Properties predicted by machine learning:

monoclinic Cu9Ag3Te2Se6 [C2/m] by ML-r2SCAN meta-GGA → resistivity times mean free path along worst axis 86 ×10⁻¹⁶ Ω m²
tetragonal Ca2Au3ZnGa4 [P-4m2] by ML-r2SCAN meta-GGA → resistivity times mean free path along worst axis 19 ×10⁻¹⁶ Ω m²
BiNi2Te2 [R-3m] by ML-r²SCAN+rVV10 → resistivity times mean free path along worst axis 18 ×10⁻¹⁶ Ω m²
tetragonal SrMgScAlPd2Rh2 [P4mm] by ML-r2SCAN meta-GGA → resistivity times mean free path along worst axis 25 ×10⁻¹⁶ Ω m²
Pu15Co4Ag5Rh6 [P-3m1] by ML-r2SCAN meta-GGA → resistivity times mean free path along worst axis 48 ×10⁻¹⁶ Ω m²
tetragonal TiCoIn5 [P4/mmm] by ML-r2SCAN meta-GGA → resistivity times mean free path along worst axis 33 ×10⁻¹⁶ Ω m²
orthorhombic V12IrSn3 [Pmmm] by ML-r2SCAN meta-GGA → resistivity times mean free path along worst axis 28 ×10⁻¹⁶ Ω m²
orthorhombic BaSr2Mg [Cmcm] by ML-r2SCAN meta-GGA → resistivity times mean free path along worst axis 46 ×10⁻¹⁶ Ω m²
monoclinic Zr6Sc3Zn5Ga4Fe2 [P21] by ML-r2SCAN meta-GGA → resistivity times mean free path along worst axis 58 ×10⁻¹⁶ Ω m²
monoclinic Cu3AgZn2 [C2/m] by ML-r2SCAN meta-GGA → resistivity times mean free path along worst axis 10 ×10⁻¹⁶ Ω m²
triclinic Sr6ZrSiPt2Au8 [P-1] by ML-r2SCAN meta-GGA → resistivity times mean free path along worst axis 43 ×10⁻¹⁶ Ω m²
triclinic Y3Pd3Ga [P-1] by ML-r2SCAN meta-GGA → resistivity times mean free path along worst axis 33 ×10⁻¹⁶ Ω m²
monoclinic Ge6SbTe5 [C2/m] by ML-r²SCAN+rVV10 → resistivity times mean free path along worst axis 21 ×10⁻¹⁶ Ω m²
monoclinic VCo4Cd [C2/m] by ML-r2SCAN meta-GGA → resistivity times mean free path along worst axis 20 ×10⁻¹⁶ Ω m²
tetragonal Fe3Co4Si [P4/mmm] by ML-r2SCAN meta-GGA → resistivity times mean free path along worst axis 15 ×10⁻¹⁶ Ω m²
orthorhombic Ru3PtAl4 [Pmmm] by ML-r2SCAN meta-GGA → resistivity times mean free path along worst axis 13 ×10⁻¹⁶ Ω m²
orthorhombic Cr2SbIn [Cmcm] by ML-r2SCAN meta-GGA → resistivity times mean free path along worst axis 48 ×10⁻¹⁶ Ω m²
triclinic AlNb4O10 [P-1] by ML-r2SCAN meta-GGA → resistivity times mean free path along worst axis 251 ×10⁻¹⁶ Ω m²
hexagonal Ba5Ag2O2 [P6/mmm] by ML-r²SCAN+rVV10 → resistivity times mean free path along worst axis 47 ×10⁻¹⁶ Ω m²
Y5Si3C [P63/mcm] by ML-r2SCAN meta-GGA → resistivity times mean free path along worst axis 60 ×10⁻¹⁶ Ω m²
rhombohedral BaPdPt2 [R-3m] by ML-r2SCAN meta-GGA → resistivity times mean free path along worst axis 73 ×10⁻¹⁶ Ω m²
orthorhombic MgLi2Ga3 [Cmmm] by ML-r2SCAN meta-GGA → resistivity times mean free path along worst axis 10 ×10⁻¹⁶ Ω m²
orthorhombic Mn3Ru4Sn [Pmmm] by ML-r2SCAN meta-GGA → resistivity times mean free path along worst axis 26 ×10⁻¹⁶ Ω m²
tetragonal Mn11Pd29 [I4/m] by ML-r2SCAN meta-GGA → resistivity times mean free path along worst axis 24 ×10⁻¹⁶ Ω m²